Predictions of a model fitted to DFT for real and hypothetical materials (not simulated directly):

When Au at infinite dilution in Ru [P63/mmc] is calculated with ML-r²SCAN, the impurity solution energy relative to its pure element is 1.5 eV.

We ran ML-r²SCAN on a dilute In solute in Ta [P63/mmc] and found that its impurity solution energy relative to its pure element is 0.0 eV.